Cr9Bi8Te3As6S3 (space group P-3m1) / ML-DFT-r2SCAN / compression modulus: 50 GPa
FeHf4S8 (space group C2221) / ML-DFT-r2SCAN / bare plasma frequency ωpl: 1.8 eV